Compound & Space group & Functional & Optical anisotropy Δn in the long-wavelength limit \\
\hline
triclinic Na3AuIn3O8 & P-1, #2 & ML-r²SCAN shifted to the HSE06 gap & 0.4 \\